Estimates, from a fitted model

For each compound: ML-estimated band gap energy [electron volts]; ML-estimated volume per atom [Å³/atom]
Ca2FeSbO6: 2.3 11.6
Ca2.7Sr0.3SnO: 0.75 23
Sr3AsSe4I: 2.1 30
ITe26Pb7Br10: 1.0 33
Na14HgGe6S20: 3.0 23
AgBiP2Se5.9S0.1 (R-3): 1.4 25
Cu7Co2O6: 1.7 11.9
Ba0.4Zn0.6Cu2GeSe4: 1.6 23
Li2Ti6S12.4O0.6: 0.57 18.5
K9In13S24: 2.9 27
Al2GeSe: 1.8 24
LiAl0.8Ru0.2B14: 1.7 7.7
Pb0.9Sn0.1S: 0.51 26
PrLu0.9In0.1Se3: 1.5 26
BaGeHgSe3.84O0.16: 2.4 29
Ag2Bi0.8Sb0.2I5 (R-3m): 1.8 36
MoAl0.001Se1.999 (P63/mmc): 1.4 20
Na2Zn0.9Sr0.1Sn2S6: 2.9 25
TiCo0.7Ni0.3O3: 2.2 10.3
Be(AsO2)2: 4.3 13.9
Zn0.5Hg0.6Ga1.8Ge0.1S4: 2.9 22
BiI0.63Br0.37O: 1.8 23
Ce0.4La0.6O1.885: 3.3 14.6
Sr3P3BrO10 (Pnma): 6.8 14.9
La2CoIr0.6Ti0.4O6: 0.46 12.3
ZnAg2Te4Si: 1.6 29
Sn0.95Sb0.05O2: 3.9 11.9
Mg0.08Cd0.92O: 2.7 13.4
Ba0.8Sr1.2GaSe4: 2.5 29
P0.3As0.7Se: 1.9 27
Al0.85Ga0.15As0.27Sb0.73: 1.5 27
PbW0.92Mo0.08O4: 3.9 15.0